zinc indium antimonide Zn$_{3}$In$_{2}$Sb$_{2}$ [C2/m, #12] by ML-r2SCAN+rVV10 → resistivity–mean free path product (ρλ) 23.1 ×10⁻¹⁶ Ω m²
Ni$_{2}$ZrGa intermetallic [P4/mmm, #123] by ML-DFT (r2SCAN) → resistivity–mean free path product (ρλ) 9.9 ×10⁻¹⁶ Ω m²
magnesium zinc germanide Mg$_{3}$Zn$_{2}$Ge [P$\bar{3}$m1, #164] by ML-DFT (r2SCAN) → resistivity–mean free path product (ρλ) 10.2 ×10⁻¹⁶ Ω m²
SrZnAg intermetallic [P6$_{3}$/mmc, #194] by ML-DFT (r2SCAN) → resistivity–mean free path product (ρλ) 12.5 ×10⁻¹⁶ Ω m²
gallium tantalum oxide GaTaO$_{2}$ [Pmm2, #25] by ML-DFT (r2SCAN) → resistivity–mean free path product (ρλ) 27.6 ×10⁻¹⁶ Ω m²
HfNb$_{2}$Sb$_{8}$Al [P3m1, #156] by ML-DFT (r2SCAN) → resistivity–mean free path product (ρλ) 41.2 ×10⁻¹⁶ Ω m²
Y$_{2}$Be$_{4}$Si$_{4}$Ni$_{9}$ [P$\bar{6}$2m, #189] by ML-DFT (r2SCAN) → resistivity–mean free path product (ρλ) 15.7 ×10⁻¹⁶ Ω m²
La6Ir3Pt [P21/m] by ML-DFT (r2SCAN) → resistivity–mean free path product (ρλ) 36.6 ×10⁻¹⁶ Ω m²